Values estimated by a neural network for possibly hypothetical materials (not first-principles results)

formula & theory & Schottky barrier height for electrons [eV] \\
\hline
film of W(110) on YVO$_4$(100) & ML-r²SCAN+rVV10 with HSE06 band edges & 0.39 \\
Ga(010) on BeAl2O4(101) (olivine structure) & ML-r²SCAN+rVV10 with HSE06 band edges & 4.23 \\
film of Ni(001) on KTaO$_3$(110) & ML-r²SCAN+rVV10 with HSE06 band edges & -0.17 \\
film of TiAl(101) on LiF(110) & ML-r²SCAN+rVV10 with HSE06 band edges & 4.95 \\
film of Re(0001) on LaGaO$_3$(120) & ML-r²SCAN+rVV10 with HSE06 band edges & 2.26 \\
Cr(110) on HfGeO4(001) (scheelite structure) & ML-r²SCAN+rVV10 with HSE06 band edges & 1.86 \\
film of Cu(111) on LiF(110) & ML-r²SCAN+rVV10 with HSE06 band edges & 6.15 \\
film of Hf(0001) on YAlO$_3$(001) & ML-r²SCAN+rVV10 with HSE06 band edges & 2.60 \\
film of Ag(001) on K-ended KMgF$_3$(001) & ML-r²SCAN+rVV10 with HSE06 band edges & 5.30 \\
film of Ba(110) on LiAlO$_2$(100) & ML-r²SCAN+rVV10 with HSE06 band edges & 0.71 \\
film of Zn(0001) on Bi$_2$O$_3$($\bar{1}$01) & ML-r²SCAN+rVV10 with HSE06 band edges & 1.33 \\
film of TiN(001) on Y$_2$SiO$_5$(001) & ML-r²SCAN+rVV10 with HSE06 band edges & 2.25 \\